Machine-learning estimates, not calculations

orthorhombic Ru5Si3(010)/hexagonal Ti2GaC(0001) junction by surrogate r2SCAN+rVV10 -> work per unit area to separate the interface into two free surfaces 5.07 J m-2